Q: What does ML-r2SCAN+rVV10 give for melt-quenched amorphous (B2O3)0.205(SrO)0.398(SiO2)0.398 (remark: a learned potential made the glass)?
A: The volumetric mass density is 3.16 g cm⁻³.

Task: estimate the ML-r2SCAN+rVV10 with HSE06 band edges result for a Sr dopant on an Ag site in AgAlTeSe [I2_12_12_1] (remark: further charges may be stable).
Answer: charge-state transition level (0/+1) referenced to the VBM 2.02 eV

Q: What does ML-r2SCAN meta-GGA give for CaLa3Tl8Rh12 [I4mm]?
A: The formation enthalpy is -0.33 eV atom⁻¹.

Q: What does ML-r2SCAN meta-GGA give for crystalline TaW on an a-SiO2 substrate (remark: a learned potential made the glass)?
A: The W_sep (unrelaxed) is 2.32 J/m^2.

Task: estimate the ML-r2SCAN and r2SCAN+rVV10 result for ordered BaTe0.2Se0.6S0.2 [P1].
Answer: ε_inf 4.91

Q: What does ML-r2SCAN+rVV10 give for the (0001) HoH2F surface [R-3m] (remark: 4f levels left out)?
A: The ionization energy is 4.66 eV.

Task: estimate the ML-r2SCAN meta-GGA result for Mg3Au4Ga4 [Immm].
Answer: ħω_p 6.03 eV

Q: What does ML-r2SCAN+rVV10 give for hexagonal YCu5(10-10)/rhombohedral IGZO(11-20), lattice match 2 (remark: this method failed a lab check)?
A: The ideal work of separation (W_sep) is 2.64 J/m^2.